Estimates from a network trained on simulations for materials that may not exist.

ML-HSE06 + SOC run on MgS0.3125Te0.6875/In0.6875Al0.3125As on InSb(001) (remark: this method failed a lab check) finished: CBO (second layer relative to the first layer) = -1.31 eV
ML-HSE06 + SOC run on Si₁₋ₓGeₓ (x = 0.84375)/Ge₁₋ₓSnₓ (x = 0.09375) interface, pseudomorphic on Si₀.₂₅Ge₀.₇₅(001) (remark: this method failed a lab check) finished: CBO (second layer relative to the first layer) = -0.11 eV
ML-HSE06 + SOC run on Si0.03125Ge0.96875/GaAs0.75P0.25 on GaAs(001) (remark: this method failed a lab check) finished: CBO (second layer relative to the first layer) = 0.13 eV
ML-HSE06 + SOC run on InₓGa₁₋ₓAs (x = 0.875)/In₀.₀₆₂₅Al₀.₉₃₇₅As₀.₅Sb₀.₅ interface, pseudomorphic on In₀.₆₂₅Al₀.₃₇₅As(001) (remark: this method failed a lab check) finished: CBO (second layer relative to the first layer) = 1.11 eV
ML-HSE06 + SOC run on ZnₓMg₁₋ₓS (x = 0.1875)/AlAs₁₋ₓPₓ (x = 0.875) interface, pseudomorphic on GaAs(110) (remark: this method failed a lab check) finished: CBO (second layer relative to the first layer) = -0.37 eV
ML-HSE06 + SOC run on InₓGa₁₋ₓAs (x = 0.625)/AlAs₁₋ₓSbₓ (x = 0.875) interface, pseudomorphic on In₀.₂₅Al₀.₇₅Sb(001) (remark: this method failed a lab check) finished: CBO (second layer relative to the first layer) = 1.33 eV
ML-HSE06 + SOC run on AlAs/In₀.₂₅Al₀.₇₅As₀.₅₆₂₅Sb₀.₄₃₇₅ interface, pseudomorphic on In₀.₃₇₅Al₀.₆₂₅As(001) (remark: this method failed a lab check) finished: CBO (second layer relative to the first layer) = 0.32 eV
ML-HSE06 + SOC run on AlN/InₓAl₁₋ₓN (x = 0.3125) interface, pseudomorphic on GaN(101̄0) (remark: this method failed a lab check) finished: CBO (second layer relative to the first layer) = -1.35 eV